Machine-learning estimates, not calculations

formula & functional & remark & result \\
\hline
Pbca ZnSb(100) on P-43m Cu3VSe4(100) & estimated r²SCAN+rVV10 & - & ideal work of separation (W$_{sep}$) 0.6 J/m2 \\
cubic SrTl(110)/rhombohedral NaHF$_2$(01-12) junction & estimated r²SCAN+rVV10 & this method failed a lab check: work of separation & ideal work of separation (W$_{sep}$) 0.5 J/m2 \\
film of Sn(100) on wurtzite-type AlN(11−20) & estimated r²SCAN+rVV10 & this method failed its lab check & separation work 1 J/m2 \\
tetragonal Nb$_3$Si$_2$(111)/orthorhombic FeP$_2$(001) junction & estimated r²SCAN+rVV10 & this method failed a lab check: work of separation & ideal work of separation (W$_{sep}$) 4.2 J/m2 \\
hexagonal Sr(0001)/rhombohedral Ca$_2$AsI(0001) junction & estimated r²SCAN+rVV10 & this method failed a lab check: work of separation & ideal work of separation (W$_{sep}$) 0.4 J/m2 \\
tetragonal FeNi(101)/cubic Ir$_3$Ge$_7$(110) junction & estimated r²SCAN+rVV10 & - & ideal work of separation (W$_{sep}$) 3.2 J/m2 \\
cubic NbIr$_3$(111)/hexagonal ThNi$_2$(10-10) junction & estimated r²SCAN+rVV10 & - & ideal work of separation (W$_{sep}$) 4.3 J/m2 \\
P42/mnm CoGa3(111) on I4/mmm MoSi2(110) & estimated r²SCAN+rVV10 & - & ideal work of separation (W$_{sep}$) 2.6 J/m2 \\
hexagonal Zr(0001)/cubic Na(110) junction & estimated r²SCAN+rVV10 & - & ideal work of separation (W$_{sep}$) 1.3 J/m2 \\
tetragonal NbGa$_3$(001)/hexagonal Re(0001) junction & estimated r²SCAN+rVV10 & - & ideal work of separation (W$_{sep}$) 4.1 J/m2 \\
Fm-3m Au(110) on Pnma GdScO3(100) & estimated r²SCAN+rVV10 & this method failed a lab check: work of separation & ideal work of separation (W$_{sep}$) 1.1 J/m2 \\
Fm-3m Rh(111) on Pm-3m CuAu3(100) & estimated r²SCAN+rVV10 & - & ideal work of separation (W$_{sep}$) 3.6 J/m2 \\
cubic LaMg$_3$(110)/cubic CoSb$_3$(110) junction & estimated r²SCAN+rVV10 & this method failed a lab check: work of separation & ideal work of separation (W$_{sep}$) 2.1 J/m2 \\
Fm-3m Ca(110) on P4/nmm BiOI(001) & estimated r²SCAN+rVV10 & this method failed a lab check: work of separation & ideal work of separation (W$_{sep}$) 0.7 J/m2 \\
film of Al(111) on andalusite-type Al$_2$SiO$_5$(001) & estimated r²SCAN+rVV10 & this method failed a lab check: a work of adhesion's change between two substrates & separation work 0.8 J/m2 \\
cubic AlSb(100)/cubic Ca$_4$Al$_6$O$_{13}$(100) junction & estimated r²SCAN+rVV10 & - & ideal work of separation (W$_{sep}$) 1.1 J/m2 \\